Within ML-r2SCAN, Ra3ZnHg2C6N12 [C2] is found to have an IIR of the strongest band of 7849 km/mol.